Predictions of a model fitted to DFT (not first-principles results)

Compound & Space group & System & Method & Remark & Result \\
\hline
AgRb2Sb & Cmcm & at T = 300 K & ML-r2SCAN & - & phonon thermal conductivity of the isotopically pure crystal 0.78 W m⁻¹ K⁻¹ \\
Sn2ZnCdCu4S8 & P-42m & copper interstitial migration, ion charge: 1, path: the easiest & ML-r2SCAN on a learned potential's paths & - & activation barrier for hopping 0.17 eV \\
Au(001) on Ti2N(110) (anti-rutile structure) & - & - & ML-r2SCAN+rVV10 & this method failed a lab check & work of separation 3.49 J m⁻² \\
YAg–AlGaN2 (0001) interface & - & - & ML-r2SCAN & - & specific interface energy γi 0.00 J m⁻² \\
TlBiP2S6 & P21 & - & ML-r2SCAN+rVV10 & - & CBM effective mass 1.30 m_0 \\
Ag4P3O12 & P-1 & - & ML-HSE06 & - & predicted bandgap 1.11 eV \\
In7ErAs8 & F-43m & In migration by the interstitial mechanism, charge: 3, path: the easiest & ML-r2SCAN+rVV10 on a learned potential's paths & - & activation barrier for hopping 0.77 eV \\
CuLiSeO3F5 & C2/m & - & ML-r2SCAN+rVV10 & - & enthalpy of formation -1.59 eV atom⁻¹ \\
CuIrS2 & P2/m & S on Ir's site & ML-DD-RSH-CAM & further charges may be stable & transition level ε(0/1−) measured from the VBM 0.83 eV \\
Gd2TeO6 & P21/c & - & ML-r2SCAN+U & - & shear modulus μ 52 GPa \\
BaNbO6Sb & P21/c & - & ML-r2SCAN & - & CBM effective mass 1.69 m_0 \\
InPb3 & Pm-3m & - & ML-r2SCAN+rVV10 & - & incompressibility 46.8 GPa \\
W2In2Pa2HfO14 & P-31m & - & ML-r2SCAN & - & enthalpy of formation -2.77 eV atom⁻¹ \\
GaNiF5 & P21/c & - & ML-r2SCAN+U & - & enthalpy of formation -2.66 eV atom⁻¹ \\
glassy Co49Y26B14S11 (at.%) & - & - & ML-r2SCAN & a learned potential made the glass; the modulus is about 15% above a fully relaxed glass's & Young's modulus E 95 GPa \\
LaSn3–ZnSe (001) interface & - & - & ML-r2SCAN & - & specific interface energy γi -0.55 J m⁻² \\